a-Co57Fe27Nb16 was studied in ML-DFT-r2SCAN (remark: a learned potential made the glass; the modulus is about 15% above a fully relaxed glass's), where its Young's modulus equals 158 GPa.
Within ML-r²SCAN+rVV10, the Ca–Cd exchange defect in Ca3ZnCd4Se8 (Pmn21) (charge: 0) is found to have a formation energy of a close antisite pair of 0.26 eV.
Ga-site Ni (NiGa) in Ga2SiSe (I-42d) was studied in ML-DFT-HSE06 (remark: further charges may be stable), where its acceptor ionization energy (0/-1) equals 0.64 eV.
Within ML-HSE06 with spin–orbit coupling, the In0.9375Ga0.0625P–In0.25Al0.1875Ga0.5625As0.875Sb0.125 heterointerface, coherently strained to (001)-oriented InP (remark: this method failed a lab check) is found to have a conduction-band offset (In0.25Al0.1875Ga0.5625As0.875Sb0.125 minus In0.9375Ga0.0625P) of -0.01 eV.